Approximate values: calculated results with some random noise added.

Approximate HSE06+SOC | an In₀.₂₅Al₀.₇₅As₀.₈₁₂₅Sb₀.₁₈₇₅/AlSb₀.₆₂₅As₀.₃₇₅ heterostructure, coherently strained to (001)-oriented InP | ΔEv (In₀.₂₅Al₀.₇₅As₀.₈₁₂₅Sb₀.₁₈₇₅ relative to AlAs₀.₃₇₅Sb₀.₆₂₅) | -0.44 eV
For the ΔEv (YInO₃ relative to KTaO₃) for an YInO₃/KTaO₃ heterostructure, coherently strained to (001)-oriented KTaO₃, the approximate dielectric-dependent hybrid+SOC value is 0.3 eV.
Applied to a Ga₀.₆₂₅Al₀.₃₇₅As/Hg₀.₂₅Zn₀.₆₂₅Mg₀.₁₂₅S₀.₅Se₀.₅ heterostructure, coherently strained to (110)-oriented GaAs, approximate HSE06+SOC gives the ΔEv (Al₀.₃₇₅Ga₀.₆₂₅As relative to Hg₀.₂₅Zn₀.₆₂₅Mg₀.₁₂₅S₀.₅Se₀.₅) as 0.98 eV.
For the ΔEv (LaYO₃ relative to BaZr₀.₇₅Hf₀.₂₅O₃) of a LaYO₃/BaHf₀.₂₅Zr₀.₇₅O₃ heterostructure, coherently strained to (001)-oriented LaYO₃, approximate dielectric-dependent hybrid+SOC yields 0.14 eV.
For the ΔEv (KTaO₃ relative to Ba₀.₅Sr₀.₅Hf₀.₅Sn₀.₅O₃) of a KTaO₃/Ba₀.₅Sr₀.₅Hf₀.₅Sn₀.₅O₃ heterostructure, coherently strained to (001)-oriented SrHfO₃, approximate dielectric-dependent hybrid+SOC yields 0.57 eV.
Question: For an In₀.₇₅Ga₀.₂₅As₀.₇₅Sb₀.₂₅/InSb₀.₁₂₅As₀.₈₇₅ heterostructure, coherently strained to (001)-oriented Al₀.₇₅Ga₀.₂₅Sb, what is the ΔEv (In₀.₇₅Ga₀.₂₅As₀.₇₅Sb₀.₂₅ relative to InAs₀.₈₇₅Sb₀.₁₂₅) in approximate HSE06+SOC? Answer: 0.1 eV.
Our approximate HSE06+SOC estimate of the ΔEv (Cd₀.₅Mg₀.₅S₀.₉₃₇₅Se₀.₀₆₂₅ relative to ZnS₀.₅Se₀.₄₃₇₅Te₀.₀₆₂₅) for a Cd₀.₅Mg₀.₅S₀.₉₃₇₅Se₀.₀₆₂₅/ZnS₀.₅Se₀.₄₃₇₅Te₀.₀₆₂₅ heterostructure, coherently strained to (001)-oriented GaAs is -0.73 eV.
Question: For an Al₀.₅Ga₀.₅As₀.₆₂₅P₀.₃₇₅/Al₀.₃₁₂₅In₀.₆₈₇₅P heterostructure, coherently strained to (001)-oriented GaAs, what is the ΔEv (Al₀.₅Ga₀.₅As₀.₆₂₅P₀.₃₇₅ relative to In₀.₆₈₇₅Al₀.₃₁₂₅P) in approximate HSE06+SOC? Answer: about 0.12 eV.
The approximate HSE06+SOC number for the ΔEv (In₀.₇₅Al₀.₂₅As relative to In₀.₄₃₇₅Al₀.₅₆₂₅As₀.₃₇₅Sb₀.₆₂₅) of an Al₀.₂₅In₀.₇₅As/In₀.₄₃₇₅Al₀.₅₆₂₅As₀.₃₇₅Sb₀.₆₂₅ heterostructure, coherently strained to (001)-oriented GaSb is about -0.43 eV.
The approximate HSE06+SOC number for the ΔEv (In₀.₁₈₇₅Al₀.₈₁₂₅As relative to In₀.₃₁₂₅Ga₀.₆₈₇₅As) of In0.1875Al0.8125As/In0.3125Ga0.6875As on InP(001) is about -0.6 eV.
